Estimates, from a fitted model

# ML-estimated lattice constant c [ångströms]; ML-estimated melting point [kelvin]
H12MnN3O8 (No. 121), 9.70, 447
Ca0.8Yb0.2Al3Pd2 (No. 191), 5.82, 1558
Cr0.1Re0.9O2 (No. 136), 5.44, 1812
Fe1.08Te0.83Se0.17 (No. 129), 8.53, 1190
ClEu2P (No. 166), 15.68, 1621
In1.2P0.8O3 (No. 167), 11.75, 1299
AgCe3GeS7 (No. 173), 5.85, 1634
ordered RbSr0.75Ca0.25F3 (No. 166), 17.79, 1297
Mg0.38Pb0.344Al0.086Bi2.19Sb4 (R-3m), 28.71, 646
Ba3GeMgO6 (No. 167), 12.72, 1791
Si0.15Ge0.85Te (No. 160), 12.05, 814
NbSrP (P63/mmc), 10.05, 1887
Ba3NiO6Pt (No. 167), 12.96, 1841
Tl0.2911Li0.0059Ag0.736In1.011Te1.956 (No. 122), 11.96, 896
Sr2ZnS3F (I4/mmm), 17.45, 1434
Nd2O5Os (No. 85), 6.24, 2042
Ca1.07Sm0.93CoO4 (No. 139), 12.46, 1957
CoCuGd2O6 (No. 148), 11.14, 1717
Pr2Be2SiO7 (P-421m), 4.793, 1881
EuCoPO (P4/nmm), 10.17, 1647
GaO2Rb (No. 166), 11.52, 1628
La3MnSb5 (No. 193), 6.55, 1593
Cu0.153Ag0.027HfSe2 (P-3m1), 11.68, 1704
Rb3ClO5 (P4/ncc), 8.98, 761